Formula, Space group, Functional, Result
ordered CaSe0.75Te0.25, P4/mmm, ML-HSE06, electronic dielectric constant 5.21
YbB14PSe8, P21/m, ML-r2SCAN, electronic dielectric constant 7.43
MgSc2GeAs4, I-42m, ML-HSEsol, electronic dielectric constant 9.8
Cs3SrCa8Ag3Sb8, R-3m, ML-HSE06, electronic dielectric constant 7.50
CdZnInAsTe2, Cc, ML-r2SCAN, electronic contribution to the dielectric constant from r2SCAN 9.4
Sr5Y4Ga6Te20, Amm2, ML-r2SCAN, electronic contribution to the dielectric constant from r2SCAN 8.2
InAl4As5, I-4, ML-r2SCAN, electronic dielectric constant 8.9
Ba2GeSb2, P21/c, ML-HSE06, electronic dielectric constant 11.0
BaYBSe4, P21/m, ML-HSE06, electronic dielectric constant 6.04
Ca3InAs3, Pnma, ML-r2SCAN, electronic contribution to the dielectric constant from r2SCAN 9.4
La12OCl34, Pm, ML-PBE0, electronic dielectric constant 3.39
MnTi(BO3)2, R-3, ML-r2SCAN+U and HSE06, electronic dielectric constant 4.04
Gd6TeO12, R-3, ML-r2SCAN, electronic dielectric constant 4.07
Sr2Cu2Cd2S5, C2/m, ML-r2SCAN, electronic dielectric constant 6.21
In3TaO7, Cmcm, ML-HSE06, electronic dielectric constant 4.54
Pb2ZrO4, P42/mbc, ML-r2SCAN, electronic contribution to the dielectric constant from r2SCAN 4.89